| Crystal | Space group | Method | Remark | Result |
|---|---|---|---|---|
| Ba2GeSe3F2 | #62 | ML-r2SCAN | - | compression modulus 39.0 GPa |
| amorphous Ga2O3-GeO2 (molar ratio 72.4:27.6) | - | ML-r2SCAN+rVV10 | a learned potential made the glass | density 5.10 g/cm³ |